crystal  space group  system  functional  result
Cs₂Te  #136  (110) surface plane  an ML model of the study of adsorption in HSE06+D4 (starting from r2SCAN's structures)  HSE06+D4 adsorption energy of hydrogen 0.8 eV
MnAg₃  #139  (114) surface plane  an ML model of the study of adsorption in HSE06+D4 (starting from r2SCAN's structures)  HSE06+D4 adsorption energy of hydrogen -0.1 eV
SrCa₂CdS₄  #1  (1-21) surface plane  ML-RPBE  H adsorption energy (RPBE) 1.3 eV
HfGaGe  #63  (130) surface plane  ML-r2SCAN  ΔE_ads(HCOO) at the r²SCAN level -3.0 eV